Surrogate-model predictions

ML-r²SCAN+rVV10 predicts that Cmcm ZrSi(010) on I4/mcm W2B(211) has a work of separation (WoS) of 4.08 J m⁻².
ML-r²SCAN+rVV10 predicts that α-Ga(001) on top of γ-Mg2GeO4(111) (remark: this method failed a lab check: work of separation) has a work of separation (WoS) of 1.57 J m⁻².